# Machine-learning estimates for materials that may not exist

[ML-r²SCAN+U and HSE06] NiFe3S4 (space group Cm): largest shear d = 8 pC/N
[ML-r2SCAN meta-GGA] H30C32N2O9 (space group Imm2): largest shear d = 10 pC/N
[ML-r2SCAN meta-GGA] BiKMo2O8 (space group I-4): largest shear d = 50 pC/N
[ML-r2SCAN meta-GGA] YGeSbO6 (space group P42nm): largest shear d = 4 pC/N
[ML-r2SCAN meta-GGA] La7Al7MoW7O45 (space group P1): largest shear d = 10 pC/N
[ML-r2SCAN meta-GGA] As3H6O12Sc (space group R3c): largest shear d = 12 pC/N
[ML-r2SCAN meta-GGA] ZnGeAsP (space group Cc): largest shear d = 2.3 pC/N
[ML-r2SCAN meta-GGA] BiC4N4RbSe4 (space group P21212): largest shear d = 12 pC/N
[ML-r2SCAN meta-GGA] Y3WO6(BO3) (space group P63): largest shear d = 9 pC/N
[ML-r2SCAN meta-GGA] C16H11NOS (space group Cc): largest shear d = 10 pC/N
[ML-r²SCAN+rVV10 and r²SCAN] Be3Cl2S2 (space group I213): largest shear d = 2.8 pC/N
[ML-r2SCAN meta-GGA] chromium(VI) oxide (CrO3) (space group P212121): largest shear d = 13 pC/N